Machine-learning estimates for real and hypothetical materials

ML-r2SCAN predicts that Fe$_{3}$Co$_{5}$ (Pm-3n, #223) has a phonon contribution to the Helmholtz free energy (T = 600 K) of -103 meV per atom.
ML-r2SCAN predicts that CaPr$_{2}$O$_{4}$ (Pnma, #62) has a phonon contribution to the Helmholtz free energy (T = 600 K) of -93 meV per atom.
ML-r2SCAN gives ScTaGe$_{12}$S$_{15}$O$_{13}$ (P2/c, #13) a phonon contribution to the Helmholtz free energy (T = 600 K) of -85 meV per atom.
ML-r2SCAN predicts that Ba$_{8}$Cu$_{14}$As$_{16}$Au (P4/mmm, #123) has a phonon contribution to the Helmholtz free energy (T = 600 K) of -203 meV per atom.
ML-r2SCAN predicts that Li$_{2}$MgSiSe$_{2}$Te$_{2}$ (C2, #5) has a phonon contribution to the Helmholtz free energy (T = 600 K) of -152 meV per atom.
ML-r²SCAN+rVV10 gives Ca$_{3}$SbN (P6$_{3}$/mmc, #194) a phonon contribution to the Helmholtz free energy (T = 600 K) of -129 meV per atom.
ML-r2SCAN predicts that HfScTl$_{4}$B$_{2}$O$_{12}$ (I4/mmm, #139) has a phonon contribution to the Helmholtz free energy (T = 600 K) of -63 meV per atom.
ML-r2SCAN predicts that FeZr4(VO4)6 (P-1) has a phonon contribution to the Helmholtz free energy (T = 600 K) of -40 meV per atom.
ML-r2SCAN predicts that PdGaCr$_{4}$Se$_{8}$ (F-43m, #216) has a phonon contribution to the Helmholtz free energy (T = 600 K) of -150 meV per atom.
ML-r2SCAN predicts that IrNi (P4/nmm, #129) has a phonon contribution to the Helmholtz free energy (T = 600 K) of -145 meV per atom.
ML-r²SCAN+rVV10 predicts that Ba3AlSb3 (Pnma) has a phonon contribution to the Helmholtz free energy (T = 600 K) of -233 meV per atom.
ML-r2SCAN gives Ba$_{10}$(PO$_{4}$)$_{6}$Se (P-3, #147) a phonon contribution to the Helmholtz free energy (T = 600 K) of -68 meV per atom.
ML-r2SCAN gives RaZnCr$_{2}$O$_{8}$ (R-3, #148) a phonon contribution to the Helmholtz free energy (T = 600 K) of -59 meV per atom.
ML-r2SCAN predicts that BaPd$_{2}$Sn$_{2}$ (I4/mmm, #139) has a phonon contribution to the Helmholtz free energy (T = 600 K) of -243 meV per atom.
ML-r2SCAN gives K$_{2}$LiAlO$_{3}$ (Cmme, #67) a phonon contribution to the Helmholtz free energy (T = 600 K) of -59 meV per atom.
ML-r²SCAN+rVV10 predicts that BeGa$_{2}$SnP$_{4}$ (I-42m, #121) has a phonon contribution to the Helmholtz free energy (T = 600 K) of -84 meV per atom.
ML-r2SCAN predicts that YGe2F11 (I222) has a phonon contribution to the Helmholtz free energy (T = 600 K) of -71 meV per atom.
ML-r2SCAN gives BaAlBO$_{4}$ (P2$_{1}$/c, #14) a phonon contribution to the Helmholtz free energy (T = 600 K) of -11 meV per atom.
ML-r²SCAN+rVV10 predicts that arsenic(III) sulfide (As$_{2}$S$_{3}$) (Pmn2$_{1}$, #31) has a phonon contribution to the Helmholtz free energy (T = 600 K) of -143 meV per atom.
ML-r²SCAN+U predicts that calcium chromate (CaCrO$_{4}$) (Cmcm, #63) has a phonon contribution to the Helmholtz free energy (T = 600 K) of -43 meV per atom.
ML-r²SCAN+U gives magnesium sulfate (MgSO$_{4}$) (Pmn2$_{1}$, #31) a phonon contribution to the Helmholtz free energy (T = 600 K) of 8 meV per atom.
ML-r2SCAN predicts that hafnium monosulfide (HfS) (P4/nmm, #129) has a phonon contribution to the Helmholtz free energy (T = 600 K) of -149 meV per atom.
ML-r2SCAN predicts that HgCrTiS4 (Imma) has a phonon contribution to the Helmholtz free energy (T = 600 K) of -128 meV per atom.
ML-r²SCAN+U gives Y$_{2}$GaFeO$_{6}$ (R-3, #148) a phonon contribution to the Helmholtz free energy (T = 600 K) of -54 meV per atom.